Machine-learning estimates, not calculations

| compound | space group | system | method | remark | result |
|---|---|---|---|---|---|
| cubic scandium sesquioxide | Ia3̄ | Br incorporated on the O sublattice adjacent to Hf incorporated on the Sc sublattice | ML-HSE | shallow levels aren't counted | transition level above valence band (0/-1) 5.35 eV |
| α-quartz SiO2 | P3221 | Ca on Si's site next to a vacancy of Si | surrogate HSE | shallow levels aren't counted | transition level above valence band (-3/-4) 6.21 eV |